Neural-network predictions for known or invented materials

With ML-HSE06+SOC, we obtain for In0.875Ga0.125As/In0.375Ga0.625As0.8125Sb0.1875 on AlP0.3125Sb0.6875(110) (remark: this method failed a lab check) a ΔEc (In0.375Ga0.625As0.8125Sb0.1875 relative to In0.875Ga0.125As) of 0.1 eV.